Estimates for ideal, clean interfaces

formula  method  remark  separation work [J/m2]
cubic V3Sn(100) with an α-MoGe2(101) overlayer  estimated r2SCAN+rVV10  -  3.6
SiC(110) (F-43m) with an α-MoGe2(001) overlayer  estimated r2SCAN+rVV10  this method failed a lab check: work of separation  3.1
NaTl-type LiGa(100) with a rhombohedral Ni3C(10-14) overlayer  estimated r2SCAN+rVV10  -  3.3
monoclinic Pt3Si(11-1) with a monoclinic TaSb2(10-1) overlayer  estimated r2SCAN+rVV10  -  2
Heusler Co2MnSn(110) with a TiSi2(001) (Fddd) overlayer  estimated r2SCAN+rVV10  -  3.7
cubic CsBr(110) with a hexagonal Cr2AlC(0001) overlayer  estimated r2SCAN+rVV10  this method failed a lab check: work of separation  0.5
cubic LuNiSb(110) with a triclinic In4Sn3O12(001) overlayer  estimated r2SCAN+rVV10  -  2.3
tetragonal AgGaS2(101) with a zinc-blende BeTe(110) overlayer  estimated r2SCAN+rVV10  -  0.4
rhombohedral GaF3(01-12) with a tetragonal HfSiS(001) overlayer  estimated r2SCAN+rVV10  this method failed a lab check: work of separation  0.8
tetragonal NbP(001) with an orthorhombic ZrPtGe(001) overlayer  estimated r2SCAN+rVV10  -  4.1
tetragonal AgIn5Se8(001) with an AlB2-type ThNi2(10-10) overlayer  estimated r2SCAN+rVV10  this method failed a lab check: work of separation  1.9
tetragonal Ga2Te5(101) with a cubic ZrN(100) overlayer  estimated r2SCAN+rVV10  this method failed a lab check: work of separation  1.2